# Properties predicted by machine learning

ML-r²SCAN with HSE06 band edges gives NiB on Si(111) (remark: this method failed a lab check) a Schottky barrier to the conduction band of 0.6 eV.
ML-r²SCAN with HSE06 band edges gives TaNi2Ga deposited on AlGaN2 (10-10) (remark: this method failed a lab check) a Schottky barrier to the conduction band of 1.7 eV.
ML-r²SCAN with HSE06 band edges predicts that Fe deposited on ZnO (10-10) (remark: this method failed a lab check) has a Schottky barrier to the conduction band of 0.0 eV.
ML-r²SCAN with HSE06 band edges predicts that Nb4N5 deposited on diamond (001) (remark: this method failed a lab check) has a Schottky barrier to the conduction band of 4.3 eV.